Properties predicted by machine learning for materials that may not exist (not simulated directly):

Within ML-HSE06, Ba₄ZrTiSe₄S₄ (Cmmm) is found to have an estimated electronic band gap of 0.92 eV.
FeB3O6 (P63/mmc) was studied in ML-HSE06, where its ε_inf equals 3.05.
BaSrNiWO₆ (Cm) was studied in ML-HSE06, where its ε_inf equals 4.35.
Within ML-r2SCAN, CaAlGe₃ (R3m) is found to have a shear modulus of 30.7 GPa.
a K₃CrTcMoF₁₃(110) slab (Amm2) (from the bulk band edges) was studied in ML-r2SCAN+U, where its ionization energy equals 5.86 eV.
the Pd/SiGe(001) interface was studied in ML-r2SCAN with HSE06 band edges (remark: this method failed a lab check), where its electron Schottky barrier equals 0.75 eV.
palladium metaarsenate (PdAs₂O₆) (Pmna) was studied in ML-r2SCAN, where its ε_inf equals 3.46.
Within ML-r2SCAN+rVV10 with HSE06 band edges, a missing lithium atom in KLiTiS₃ (C2/c) (remark: further charges may be stable) is found to have a charge-state transition level (-/0) referenced to the VBM of 0.38 eV.
The (10-13) surface of YHfTc4 (P63mc) was studied in ML-r2SCAN, where its surface energy equals 2.46 J/m².
Zr₂Sr (I4/mmm) was studied in ML-r2SCAN (remark: without LO-TO splitting), where its highest phonon wavenumber at q = 0 (without LO–TO splitting) equals 170 cm⁻¹.
Fm-3m NaCl(100) on R-3c IrF3(01-12) was studied in ML-r2SCAN+rVV10 with HSE06 band edges, where its valence band offset E_v(film) − E_v(substrate) equals -1.76 eV.
Within ML-HSE06, copper on the magnesium site in K₂MgH₄ (I4/mmm) (remark: further charges may be stable) is found to have a charge-state transition level (0/+) referenced to the VBM of 2.40 eV.
the IrO₂(110)/monolayer BiOI contact was studied in ML-r2SCAN+rVV10 with HSE06 band edges (remark: this method failed a lab check), where its electron Schottky barrier equals 0.02 eV.
Within ML-HSE06 with spin–orbit coupling, the junction between Zn₀.₉₃₇₅Mg₀.₀₆₂₅Se and Hg₀.₀₆₂₅Zn₀.₉₃₇₅S₀.₈₁₂₅Te₀.₁₈₇₅, coherently strained to (001)-oriented InP (remark: this method failed a lab check) is found to have a valence band offset E_v(first layer) − E_v(second layer) of -0.21 eV.
Within ML-HSE06, Th₂Sc₄Zn₂Cr₄C₅ (Pmmm) is found to have an estimated electronic band gap of 0.00 eV.
Within ML-r2SCAN, an isolated S solute atom in face-centered cubic gold is found to have a heat of solution with respect to the pure elemental solute of 1.44 eV.